Q: What does ML-r2SCAN+rVV10 with HSE06 band edges give for Co(0001) on TiO2(110) (rutile structure)?
A: The n-type Schottky barrier height is 0.46 eV.